Estimated by a model fitted to DFT

| crystal | space group | case | functional | remark | result |
|---|---|---|---|---|---|
| aluminum nitride (AlN) | - | sulfur–manganese defect pair (S<sub>N</sub>–Mn<sub>i</sub>) | ML-predicted HSE06 hybrid DFT | shallow levels aren't counted | transition level above valence band (+3/+2) 1.31 eV |
| beta-Ga2O3 | C2/m | Al on Ga's site next to Fe on Ga's site | ML-HSE06 hybrid DFT | shallow levels aren't counted | transition level above valence band (+1/0) 0.67 eV |
| HfO2 | Pca21 | Fe on Hf's site next to Si on Hf's site | ML-estimated HSE06 hybrid DFT | shallow levels aren't counted | transition level above valence band (0/-1) 1.45 eV |
| gallium(III) nitride (GaN) | - | antimony–tungsten defect pair (Sb<sub>Ga</sub>–W<sub>Ga</sub>) | ML-predicted HSE06 hybrid DFT | shallow levels aren't counted | transition level above valence band (+4/+3) 0.93 eV |
| ordered Hf<sub>0.5</sub>Zr<sub>0.5</sub>O<sub>2</sub> | Pc | nitrogen–fluorine defect pair (N<sub>O</sub>–F<sub>i</sub>), alloy with ordered site occupancy | estimated HSE06 hybrid DFT | shallow levels aren't counted | transition level above valence band (+4/+3) 1.22 eV |
| 4H-silicon carbide | P6<sub>3</sub>mc | antimony–carbon defect pair (Sb<sub>Si</sub>–C<sub>i</sub>) | ML-predicted HSE06 hybrid DFT | shallow levels aren't counted | transition level above valence band (+1/0) 1.84 eV |
| C | Fd-3m | interstitial Cu next to interstitial N | surrogate HSE06 hybrid DFT | shallow levels aren't counted | transition level above valence band (+1/0) 1.4 eV |
| BN | F-43m | interstitial F next to interstitial Mn | ML-estimated HSE06 hybrid DFT | shallow levels aren't counted | transition level above valence band (+1/0) 3.19 eV |
| monoclinic zirconium dioxide | - | aluminum–carbon defect pair (Al<sub>Zr</sub>–C<sub>Zr</sub>) | ML-HSE06 hybrid DFT | shallow levels aren't counted | transition level above valence band (+2/+1) 0.63 eV |
| α-quartz silicon dioxide | - | bromine–nitrogen defect pair (Br<sub>O</sub>–N<sub>i</sub>) | ML-predicted HSE06 hybrid DFT | shallow levels aren't counted | transition level above valence band (+1/0) 1.92 eV |